Estimates, from a fitted model

Columns: ML-estimated atomic volume [Å³]; ML-estimated Debye temperature [K]
AsKTe is 34.1 160
Au8CuGe2I13 is 32.5 110
barium magnesium oxide Ba12Mg17O29 (F-43m, No. 216) is 14.61 440
CsSrScGe2O7 is 15.50 390
ClLaS4Te is 26.2 210
Ce2Ga intermetallic is 28.2 180
CeCd2Sn2 intermetallic (P4/nmm, No. 129) is 25.8 190
F6Hg2Mn2O is 13.49 240